# A fitted model's guesses for known or invented materials (not simulated directly)

* rhombohedral HgTi(BO3)2 (R-3): ML-HSE06 estimated band gap 3.8 eV
* trigonal Cr2Os2C (P-3m1): ML-r2SCAN, quasi-harmonic to first order r2SCAN-calculated average linear thermal expansivity at T = 300 K 6 ppm/K
* PtPb4/ZnO(000-1) stack: ML-r2SCAN interfacial energy γ 1.0 J/m²
* Pt3Sn(111)/single-layer SnSe contact: ML-r2SCAN+rVV10 unrelaxed work of separation W_sep 1.6 J/m²
* amorphous yttrium scandium oxide (Sc/(Y+Sc) = 0.39): ML-r2SCAN+rVV10 (remark: a learned potential made the glass) formation energy -3.8 eV per atom
* orthorhombic ZnInScAs2Se (Pmn21), (001) slab: ML-r2SCAN valence band maximum below the vacuum level 5.3 eV
* melt-quenched amorphous Se72Zn17Sb11: ML-r2SCAN+rVV10 (remark: a learned potential made the glass) formation energy -0.2 eV per atom
* Tb(SeO3)Cl (Pnma): ML-HSE06 ion-clamped dielectric constant 3.0
* La3Rh2 (R-3c), (01-12) surface: ML-RPBE ΔE_H (RPBE) -0.5 eV
* Rb2P3(001) (Fmmm)/CdSe(110) (F-43m) heterojunction: ML-r2SCAN+rVV10 with HSE06 band edges valence band offset ΔE_v (positive if lower in CdSe) 1.9 eV
* Hg in Co at 800 K: ML-r2SCAN segregation free energy at grain boundaries (ΔF_seg) -0.7 eV
* orthorhombic ThMo4Ge2 (Pnnm), (010) slab: an ML model of the study of adsorption in HSE06+D4 (starting from r2SCAN+rVV10's structures) adsorption energy of oxygen from HSE06 with the D4 dispersion correction -2.1 eV
* orthorhombic Pd3Cu3Al2 (Pmmm): ML-r2SCAN modulus of elasticity in shear 67 GPa
* monoclinic AgAu5 (Cm): ML-r2SCAN B_0 145 GPa
* a-SiO2/a-HfO2 interface with Be–V oxide interlayer (cation ratio 75:25): ML-r2SCAN (remark: a learned potential made the glass; this method failed a lab check; the HfO2 is largely crystalline) V_th shift 0.09 V
* Zr2Si/Ga2AsSb(110) stack: ML-r2SCAN with HSE06 band edges (remark: this method failed a lab check) Schottky barrier to the conduction band 0.1 eV
* Ni(001) on C-ended MoC(0001) (tungsten carbide structure): ML-r2SCAN+rVV10 (remark: this method failed a lab check) interface separation energy 6.3 J/m²
* Ti3AlP2 (P63/mmc), Al and Ti on each other's sites, charge: 0: ML-r2SCAN swap energy ΔE_swap for two nearby atoms 2.1 eV
* PdSn/ZnO(0001) stack: ML-r2SCAN with HSE06 band edges (remark: this method failed a lab check) Schottky barrier to the conduction band -0.1 eV
* RuAl(110)/single-layer PbI2 contact: ML-r2SCAN+rVV10 with HSE06 band edges (remark: this method failed a lab check) Schottky barrier to the conduction band 0.7 eV
* La3Y9Zn11Ga6Cu3Ag4 (Amm2): ML-r2SCAN B_0 76 GPa
* cubic ordered Ba0.25Ca0.75O (Pm-3m): ML-r2SCAN, quasi-harmonic to first order r2SCAN-calculated average linear thermal expansivity at T = 300 K 16 ppm/K
* interface between crystalline TiC and ZrO2, with 4.5 O/nm² at the interface: ML-r2SCAN (remark: a learned potential made the glass; this method failed a lab check) effective work function (EWF) 3.6 eV
* amorphous Si51Al42B7 oxynitride with 41% N: ML-r2SCAN with HSE06's shift (remark: a learned potential made the glass; this method failed a lab check) estimated Tauc optical gap 5.2 eV